ML-BEEF-vdW, on RPBE's structures gives the (11-20) surface of Co$_2$Nb$_9$S$_6$ (P-6) a ΔE$_{ads}$ of H* (DFT, BEEF-vdW) of -0.7 eV.

ML-BEEF-vdW, on RPBE's structures gives the (010) surface of CaAsO$_4$ (Pbcn) a ΔE$_{ads}$ of H* (DFT, BEEF-vdW) of -0.9 eV.

an ML model of the study of adsorption in HSE06+D4 (starting from r2SCAN's structures) predicts that the (301) surface of Nb2MoZn6 (I4/mmm) has a HSE06+D4 adsorption energy of oxygen of -1.8 eV.

ML-r2SCAN gives the (102) surface of BiCa$_2$VO$_6$ (P-1) a r²SCAN ΔE$_{ads}$(O) of 2.6 eV.

ML-RPBE gives the (100) surface of CoCu$_6$Al$_3$ (P2$_1$/m) a CH$_3$ adsorption energy using the revised PBE functional of Hammer, Hansen and Nørskov of 0.9 eV.

ML-RPBE gives the (100) surface of Cr$_{16}$SnB$_{15}$ (Amm2) an OH adsorption energy using the revised PBE functional of Hammer, Hansen and Nørskov of -0.7 eV.

ML-RPBE gives the (10-12) surface of La$_2$Al$_2$I (P6$_3$/mmc) an adsorption energy of atomic hydrogen at the GGA-RPBE level of -0.5 eV.

ML-RPBE predicts that the (010) surface of CuMg$_2$BiW$_4$O$_{16}$ (P2/c) has a COOH adsorption energy using the revised PBE functional of Hammer, Hansen and Nørskov of -0.1 eV.

ML-RPBE gives the (20-1) surface of Ta$_5$Ge (P2/m) a CO adsorption energy using the revised PBE functional of Hammer, Hansen and Nørskov of -2.3 eV.

an ML model of the study of adsorption in HSE06+D4 (starting from r2SCAN+rVV10's structures) gives the (310) surface of Yb2TiGa3O9 (Cmc21) a CO adsorption energy (HSE06+D4) of -1.0 eV.

ML-RPBE predicts that the (0001) surface of Li$_6$MgTe$_4$ (R-3m) has an adsorption energy of atomic hydrogen at the GGA-RPBE level of 1.7 eV.

an ML model of the study of adsorption in HSE06+D4 (starting from r2SCAN's structures) gives the (111) surface of Y2Pt8As (Amm2) a HSE06+D4 adsorption energy of sulfur of -2.2 eV.

ML-r2SCAN gives the (210) surface of AuBeAl (F-43m) a r²SCAN ΔE$_{ads}$(H) of -0.4 eV.

an ML model of the study of adsorption in HSE06 (starting from r2SCAN's structures) gives the (213) surface of Fe$_5$B$_3$ (I4/mcm) an O adsorption energy (HSE06) of -0.8 eV.

ML-RPBE predicts that the (001) surface of Hf2Zr8BeSb5 (I422) has an adsorption energy of atomic oxygen at the GGA-RPBE level of -2.8 eV.

ML-RPBE predicts that the (311) surface of Ca$_2$Mn$_2$O$_7$ (Fm-3m) has a CO adsorption energy using the revised PBE functional of Hammer, Hansen and Nørskov of -0.7 eV.

ML-RPBE predicts that the (10-12) surface of Mg37Al7Zn14Cu (P63/mmc) has an adsorption energy of atomic hydrogen at the GGA-RPBE level of -0.1 eV.

an ML model of the study of adsorption in HSE06 (starting from r2SCAN's structures) gives the (11-20) surface of Sr7Ta4MoO20 (P3m1) a CO adsorption energy (HSE06) of -0.7 eV.

an ML model of the study of adsorption in HSE06 (starting from r2SCAN's structures) predicts that the (001) surface of CaPt$_5$Sb$_2$ (Immm) has a S adsorption energy (HSE06) of -1.4 eV.

ML-r2SCAN predicts that the (001) surface of KZr$_2$V$_2$Si$_8$N$_{16}$ (Cmcm) has a r²SCAN ΔE$_{ads}$(H) of -0.1 eV.

ML-r2SCAN gives the (101) surface of RhSe (P4/nmm) a r²SCAN ΔE$_{ads}$(O) of 1.5 eV.

ML-BEEF-vdW, on RPBE's structures gives the (001) surface of La$_2$Pt$_3$P$_3$ (Immm) a CO adsorption energy (BEEF-vdW) of -0.9 eV.

ML-r2SCAN gives the (102) surface of Se$_2$Al (Pnma) a r²SCAN ΔE$_{ads}$(H) of 0.0 eV.

ML-RPBE gives the (110) surface of Au$_2$GaAl (P4/mmm) an adsorption energy of atomic hydrogen at the GGA-RPBE level of 0.2 eV.